Surrogate-model predictions

formula; space group; case; method; remark; result
B3 AlAs; -; substitutional silicon impurity at the aluminum site next to a substitutional sodium impurity at the aluminum site; ML-estimated HSE06 hybrid DFT; shallow levels aren't counted; transition level ε(-1/0) measured from the VBM 0.47 eV
alpha-quartz SiO2; #154; potassium interstitial next to a substitutional strontium impurity at the silicon site; surrogate HSE06 hybrid DFT; -; complex binding energy (> 0 is attractive) for neutral pair from neutral constituents 7.12 eV
4H-SiC; P63mc; S on C's site next to Ti on C's site; surrogate HSE06 hybrid DFT; -; complex binding energy (> 0 is attractive) for (S_C-Ti_C)^0 formed from S_C^0 + Ti_C^0 0.51 eV
diamond-cubic Ge; -; antimony at a substitutional site next to palladium at a substitutional site; ML-predicted HSE06 hybrid DFT; -; complex binding energy (> 0 is attractive) for Fermi energy at the conduction band edge 0.73 eV
beta-Si3N4; #176; substitutional gallium impurity at the silicon site next to a substitutional iron impurity at the silicon site; ML-estimated HSE06 hybrid DFT; -; complex binding energy (> 0 is attractive) for neutral pair from neutral constituents 0.57 eV
monoclinic HfO2; P21/c; Ti on Hf's site next to W on Hf's site; estimated HSE06 hybrid DFT; -; complex binding energy (> 0 is attractive) for neutral pair from neutral constituents 0.12 eV
monoclinic ZrO2; P21/c; Re on Zr's site next to interstitial Fe; estimated HSE06 hybrid DFT; -; complex binding energy (> 0 is attractive) for (Re_Zr-Fe_i)^-3 formed from Re_Zr^-2 + Fe_i^-1 0.78 eV
Co; #194; cobalt-vacancy-assisted migration of cobalt-site phosphorus, hcp; ML-predicted r2SCAN meta-GGA; -; migration barrier 0.86 eV
w-AlN; -; substitutional molybdenum impurity at the aluminum site next to a substitutional arsenic impurity at the nitrogen site; ML-predicted HSE06 hybrid DFT; shallow levels aren't counted; transition level ε(-1/0) measured from the VBM 4.55 eV
wurtzite ZnO; P63mc; Sc on Zn's site next to interstitial H; surrogate HSE06 hybrid DFT; shallow levels aren't counted; transition level ε(0/+2) measured down from the CBM 0.03 eV
In2O3; Ia-3; Ru migration by the interstitial mechanism, bixbyite, charge +3; estimated r2SCAN meta-GGA; -; migration barrier 1.69 eV
anatase TiO2; #141; sodium interstitial next to a substitutional silicon impurity at the oxygen site; surrogate HSE06 hybrid DFT; shallow levels aren't counted; transition level ε(+5/+7) measured from the VBM 2.22 eV
wurtzite GaN; P63mc; Nb on Ga's site next to a vacancy of N; estimated HSE06 hybrid DFT; -; complex binding energy (> 0 is attractive) for (Nb_Ga-V_N)^+2 formed from Nb_Ga^+1 + V_N^+1 0.04 eV
Y2O3; Ia-3; Pt migration by the interstitial mechanism, bixbyite, charge +4; estimated r2SCAN meta-GGA; -; migration barrier 2 eV
beta-Ga2O3; C2/m; C on O's site next to W on Ga's site; surrogate HSE06 hybrid DFT; -; complex binding energy (> 0 is attractive) for Fermi energy at the conduction band edge 1.29 eV
Al2O3; #12; aluminum-vacancy-assisted migration of aluminum-site nickel, θ-phase, q=-2; ML-r2SCAN meta-GGA; -; migration barrier 2.68 eV